At the ML model of a dielectric-dependent hybrid + spin-orbit coupling level, the junction between BiAl0.5Lu0.5O3 and NaNbO3, (001) orientation, at the in-plane lattice constant of KNb0.75Sb0.25O3 (remark: this method failed a lab check) shows an electron barrier from the first layer into the second of -0.7 eV.
At the ML-r²SCAN level, crystalline W<sub>3</sub>Ta deposited on amorphous ZrO<sub>2</sub>, with 2 interfacial O atoms per nm² (remark: a learned potential made the glass) shows a unrelaxed work of separation of 3.6 J/m².
According to ML-r²SCAN+U+rVV10, AlMo<sub>2</sub>Ni<sub>9</sub>O<sub>18</sub> (space group C2/m, No. 12) has a mean electron mass of 3 m_e.
At the ML-r²SCAN level, PtTl deposited on amorphous HfO<sub>2</sub>, with 7 interfacial O atoms per nm² (remark: a learned potential made the glass) shows a unrelaxed work of separation of 2.2 J/m².
According to ML-r²SCAN+rVV10 with HSE06 band edges, the SrF<sub>2</sub>(111) (Fm-3m)/Si<sub>3</sub>Ge(112) (P-4m2) [diamond structure (110)] heterojunction, coincidence cell 2 has a valence offset (film less substrate) of -6.1 eV.
At the ML-r²SCAN+rVV10 level, a HfSiS contact to 1L WSSe (Se side down) shows a unrelaxed work of separation of 0.3 J/m².
According to ML-r²SCAN, Au and Ni on each other's sites in AuNiTe (space group I4/mmm, No. 139) (charge: 0) has an energy to exchange two nearby atoms of 0.9 eV.
According to ML-r²SCAN+rVV10 with HSE06 band edges, a Sn(101) (I4<sub>1</sub>/amd)/Sb<sub>2</sub>S<sub>3</sub>(101) (Pnma) Schottky contact, coincidence cell 2 (remark: this method failed a lab check) has an electron barrier of 0.4 eV.